Machine-learning estimates, not calculations

Formula	Space group	System	Theory	Migration barrier [eV]
wurtzite beryllium oxide	-	migration of the iodine interstitial, q=+1	ML-predicted r²SCAN	1.84
rhombohedral yttrium oxyfluoride	-	migration of the sodium interstitial, q=+1	estimated r²SCAN	1.62
W	Im-3m	Mn migration by the vacancy mechanism, bcc, on W's site, paired with a vacancy of W	ML-estimated r²SCAN	1.94
HfSiO4	I41/amd	Ni migration by the interstitial mechanism, zircon-type, charge +1	estimated HSE	0.44
tetragonal tin monoxide	-	migration of the nitrogen interstitial, q=+1	estimated r²SCAN	1.27
LiTaO3	R3c	Ca migration by the interstitial mechanism, rhombohedral, charge +2	ML-estimated HSE	1.89
zincblende zinc selenide	-	vacancy-assisted diffusion of substitutional phosphorus on selenium sites, q=-1	surrogate r²SCAN	2.34
Si	Fd-3m	W migration by the vacancy mechanism, diamond-cubic, on Si's site, paired with a vacancy of Si, charge 0	estimated HSE	2.25
Ir	Fm-3m	Ga migration by the vacancy mechanism, fcc, on Ir's site, paired with a vacancy of Ir	surrogate r²SCAN	2.35
orthorhombic disilicon dinitride oxide	-	migration of the iodine interstitial, q=-1	ML-predicted r²SCAN	0.8
4H-silicon carbide	-	migration of the titanium interstitial, q=0	ML-HSE	2.67
wurtzite gallium nitride	-	migration of the ruthenium interstitial, q=+3	ML-predicted r²SCAN	1.92